Estimates, from a fitted model

Columns: ML-estimated band gap [eV]; ML-estimated volume per atom [Å³ per atom]; ML-estimated bulk modulus K [gigapascals]; ML-estimated energy of formation [eV/atom]; ML-estimated highest Γ-point phonon frequency [cm-1]
Ag$_{2}$BaSiS$_{4}$ is 2.40, 22.8, 49.6, -1.1, 520
AgTl$_{2}$SbBr$_{6}$ is 2.20, 32.2, 20.3, -0.72, 180
Rb2CdGeS4 is 3.19, 27.7, 23.5, -1.1, 410
MnMg$_{4}$La$_{3}$P$_{3}$O$_{6}$ is 1.61, 15.53, 95, -2.6, 560
LaPO is 0.78, 19.19, 90, -2.6, 520
Sn$_{3}$NaK$_{3}$S$_{8}$ is 2.70, 27.3, 19.7, -1.0, 390
tetragonal Ti$_{2}$AgSbO$_{6}$ (space group P4mm) is 2.68, 12.17, 104, -2.3, 800
Bi$_{2}$Ag$_{2}$Cl$_{2}$Se$_{3}$ is 1.08, 25.3, 44.0, -0.49, 210
Ba2PtSe2S2 is 1.26, 27.5, 43.9, -1.5, 350
Au$_{3}$Sn$_{2}$NaO$_{6}$ is 2.03, 14.33, 127, -1.2, 700
InSbS$_{3}$ is 1.68, 23.4, 35.3, -0.50, 330
orthorhombic Hg$_{3}$S$_{1.98}$Te$_{0.02}$I$_{2}$ (space group Imma) is 2.23, 30.5, 23.0, -0.32, 350
CdY2O3.99F0.01 is 4.19, 14.91, 138, -3.2, 600
MgSnS2 is 1.78, 21.8, 46.8, -1.0, 330
BiOBr0.4Cl0.6 is 2.94, 19.43, 50.1, -1.3, 510
LuTlS$_{2.94}$O$_{0.06}$ is 1.92, 24.6, 41.5, -1.2, 410
Y$_{0.6}$Sc$_{1.4}$SO$_{2}$ is 3.94, 14.39, 130, -3.5, 540
Y$_{3}$Al$_{5}$S$_{0.1}$O$_{11.9}$ is 6.32, 10.83, 188, -3.7, 870
K$_{0.8}$Co$_{0.2}$B$_{5.67}$ is 1.41, 10.27, 138, -0.18, 1200
SmRbGeTe$_{4}$ is 1.08, 36.0, 18.2, -0.9, 230
Al$_{0.5}$B$_{0.5}$N is 6.08, 8.38, 255, -1.4, 1100
NdCl0.5F0.5O is 5.06, 16.33, 103, -3.8, 530
MoMgZn$_{2}$O$_{6}$ is 3.19, 11.05, 125, -2.1, 810
Cs0.95K0.05SnIBr2 is 1.60, 41.0, 15.9, -1.2, 110
Si0.15IC0.85N is 4.88, 27.6, 9.8, 0.32, 2300
Sm$_{0.2}$Nd$_{0.8}$NbO$_{4}$ is 4.57, 13.26, 148, -3.4, 820
PtNa$_{2}$Se$_{2}$ is 1.33, 22.6, 36.0, -0.9, 220
trisodium phosphate is 6.14, 12.43, 55, -2.5, 1100
Y$_{0.69}$In$_{0.31}$N is 2.17, 14.35, 150, -1.3, 560
CsTe0.8Se1.2O6 is 2.99, 17.25, 31.9, -1.2, 930
NiC2(ON)2 is 3.43, 11.90, 37.9, -0.49, 2400
NdLuO3 is 5.43, 14.19, 159, -3.8, 620